At the ML-r2SCAN meta-GGA level, YIn3Co3Pt3 (I212121) shows an ε1 at 633 nm of -2.5.

At the ML-r2SCAN meta-GGA level, Ca3Pd8Sn4 (P63mc) shows a transverse sound velocity of 1.96 km s⁻¹.

According to ML-r2SCAN meta-GGA, Mg7Zn2AgBi2Au (Cmmm) has an electronic DOS g(EF) of 0.263 per eV per atom.

According to ML-r²SCAN with HSE06 band edges, the TiH2–c-BN(110) interface (remark: this method failed a lab check) has a p-type Schottky barrier of 2.86 eV.

According to ML-r²SCAN+rVV10, Zn8CoPIr7F50 (Cm) has a highest magnetic moment on any atom of 2.41 μB.

According to ML-r2SCAN meta-GGA, YRh2Al10 (Fmmm) has an optical absorption per unit volume of a small spherical particle in water between 400 and 700 nm of 11.0 μm²/μm³.

According to ML-r2SCAN meta-GGA, Y10Ge5Sb8AsS12 (R-3m) has an interband contribution to ε2 at 0.75 eV of 5.6.

At the ML-r2SCAN meta-GGA level, ScCdPu2O8 (C2/m) shows a magnetization of 0.315 T.

According to ML-r²SCAN shifted to the HSE06 gap, LiNa2TlCl6 (I4/m) has a coefficient of direct absorption for 589 nm light of 0.0 per μm.

At the ML-r2SCAN meta-GGA level, La4Pd2Au3 (C2/m) shows a reflectivity for light of wavelength 450 nm of 39.6 %.

At the ML-r2SCAN meta-GGA level, Cu3Si2Ir10W6 (Pmma) shows a reflectivity for light of wavelength 633 nm of 56.1 %.

At the ML-r2SCAN meta-GGA level, Y2Cu2Ag3 (C2/m) shows a plasmonic figure of merit −ε′/ε″ at 633 nm of 0.46.

At the ML-r²SCAN shifted to the HSE06 gap level, Na2CdSnS4 (Pmn21) shows a birefringence at a wavelength of 589 nm of 0.071.

According to ML-r2SCAN meta-GGA, HfCr2 (Fd-3m) has an interband contribution to ε2 at 2 eV of 29.7.

According to ML-r2SCAN meta-GGA, LaGaSn (P3m1) has a transverse sound velocity of 2.45 km s⁻¹.

According to ML-r²SCAN+rVV10, Ca2CdOsRu2Cl18 (R-3) has a valence-band separation Ev1 − Ev2 within the VBM spin channel of 0.278 eV.